Estimates, from a fitted model

# ML-estimated incompressibility [gigapascals]; ML-estimated Debye characteristic temperature [K]; ML-estimated elastic modulus [GPa]
Fe₂W₄O₁₁ | 185 415 190
Yb₂Mo₄O₁₅ | 60 333 90
ordered NiSb₁.₅P₀.₅ | 108 291 130
EuBrF | 47.9 221 59
Pd4Au2Se7 | 57 181 48
Cr₅Se₇ | 61 257 90
Tm0.6Lu0.4 | 46.6 184 70
Ni13Zr | 191 434 220
ZnGaFeCo | 149 395 180
Li₂Ca(CO₃)₂ | 60 512 80
Be₃Al₁.₉₃Cr₀.₀₇Si₆O₁₈ | 174 801 210
Lu7CoO12 | 167 389 190
PrSn₂ | 57 221 80
Au₀.₇Ge₀.₃ | 120 151 57
BrLiO3 | 30.4 322 48
NaCo(SiO3)2 (C2/c) | 122 649 170
CsFeSiO4 | 46.4 331 62
Gd₂CaAl₂O₇ | 179 587 260
Zn₄Sb₂O₉ | 160 441 160
SmTlO₂ | 79 240 90
Zn₀.₈₇Mn₀.₁₃Se | 63 253 67
Dy₂SrFe₂O₇ | 164 448 190
AlSb₃Se₉ | 22.8 172 30
Ba₇Cu₃Si₂Mo₃O₂₃ | 89 346 100